crystal; theory; remark; n-type Schottky barrier [eV]
I-42m Cu2HgGeS4(001) contacted by I4/mmm SrGa4(101); ML-r2SCAN+rVV10 with HSE06 band edges; this method failed a lab check; 0.27
Pa-3 PdSb2(100) on R-3m B(01-12); ML-r2SCAN+rVV10 with HSE06 band edges; this method failed a lab check; 1.57